Source of all values: a machine-learned model estimating the named method's output, not calculations or measurements. Some random noise has been added.

Within ML-predicted HSE06, the neutral-state binding energy for the first-neighbour pair formed by Ru at a site normally held by Al and one Cu atom in an interstitial position in Al2O3 (R-3c) comes to 2.0 eV.
We consider a single Au interstitial paired with C substituting for W at nearest-neighbour distance in bulk 2H-WS2, for which the ML-predicted HSE06 pair binding energy (energy of the isolated neutral defects minus that of the neutral pair) is 1.6 eV.
The ML-predicted HSE06 defect-pair binding energy (all species neutral, positive for attraction) for a single N interstitial next to a single Nb interstitial in bulk hexagonal BN is 4.1 eV.
For the defect-pair binding energy of Sb on the O sublattice with one Y atom in place of a host In atom as its nearest neighbour in crystalline InGaZnO4, with Ga and Zn ordered in rows (remark: all defects neutral), ML-predicted HSE06 yields about -0.4 eV.
Our ML-predicted HSE06 estimate of the binding energy (cost of moving the two defects far apart, all species neutral) for the Pd interstitial with the Na_Si substitutional defect as its nearest neighbour in Si3N4 (P63/m) is 5.50 eV.
The value we adopt for the ML-predicted HSE06 binding energy (neutral pair relative to its separate neutral parts, positive if bound) of a single Mn atom replacing W paired with a single Fe interstitial at nearest-neighbour distance in WS2 (P63/mmc) is 1.4 eV.
Entry for Te at a site normally held by N with P at a site normally held by N as its nearest neighbour in wurtzite AlN: ML-predicted HSE06 neutral complex binding energy = 0.4 eV.
With ML-predicted HSE06, the defect binding energy (pair and separate parts all uncharged, positive means bound) for a complex of an extra Zn atom between lattice sites and Sb at a site normally held by O at nearest-neighbour separation in bixbyite In2O3 is about 0.6 eV.
